Note: every value here is a machine-learned estimate of the named method's result; none was calculated or measured. Some random noise has been added.

For the vanadium interstitial at the junction of Ni₃Sn₄ and Si(111) (remark: an idealized interface), estimated r2SCAN gives the energy of segregation (dopant at the optimal interface site minus dopant in the semiconductor) as about -1.8 eV.
Turning to Br on O's site next to Cd on Si's site in α-quartz SiO2 (P3221), the estimated HSE06 Eb (energy cost of separating the pair) for neutral defects amounts to 7.44 eV.
The estimated r2SCAN value of the segregation energy (dopant energy at the best interface site minus that inside the semiconductor) for the LaSn₃/Si(110) heterointerface hosting an extra O atom between lattice sites (remark: an idealized interface) is about -1.2 eV.
Estimated HSE06 | a bromine dopant on a silicon site next to hydrogen at an interstitial site (Br_{Si}–Hᵢ) in zinc blende SiGe (long-range-ordered alloy) | Eb (isolated defects minus complex) for neutral defects | about 2.1 eV
The value we adopt for the estimated HSE06 interstitial-to-cluster binding energy of the complex formed when one Cu atom in an interstitial position joins the vacancy-centred Bi4V cluster in diamond-cubic germanium (Fd-3m) (remark: all defects neutral) is about 1.10 eV.
For a film of Ca(001) on Hf-terminated HfB₂(0001) with 3.2 atoms of H per square nanometre at the interface (remark: this method has passed no lab check, and failed one on pairs that react), we find the estimated r²SCAN+rVV10 relaxed separation energy per unit area to be 1.7 J m⁻².
The short answer is that the estimated HSE06 association energy (neutral pair from neutral constituents, > 0 is attractive) for Co on Ge's site next to interstitial Hf in zinc-blende SiGe (F-43m, an ordered alloy) is 3.0 eV.
Within the estimated HSE06 approximation, the binding energy (positive if they attract) (between neutral defects) for an O–Hf defect pair (O_{i}–Hf_{i}) in zinc-blende SiGe (modeled as an ordered alloy) takes the value 0.9 eV.
